Neural-network predictions for possibly hypothetical materials (not first-principles results).

ML-r2SCAN run on Ca2Rh4SbZn3 in P-4m2 finished: Young's modulus = 70 GPa
ML-r2SCAN run on BeN2Sn in I-42d finished: minimum lattice thermal conductivity = 1.8 W/(m K)
ML-r2SCAN run on LaPt6Ta in P4/mmm (remark: probably metallic, and in good metals electrons carry most of the heat) finished: minimum lattice thermal conductivity = 0.67 W/(m K)
ML-r²SCAN+U run on Cd3Co2O7 in Cc finished: largest spin moment within a sphere = 1.3 μB
ML-r2SCAN run on Ru8Sc3Zr6 in Pmmm finished: size of the spin polarisation at Fermi level = 4 %
ML-HSE06+SOC run on In0.75Ga0.25As0.875P0.125/CdxMg1−xSe (x = 0.4375) heterojunction, coherently strained to (110)-oriented InP finished: predicted second layer's gap = 2.5 eV
ML-r2SCAN run on Co2HfAl in Fm-3m finished: magnetic moment = 0.00 μB per atom
ML-r2SCAN run on Al4Co21Fe2Ir12Mn in P4/mmm finished: interband ε2 (0.75 eV) = 46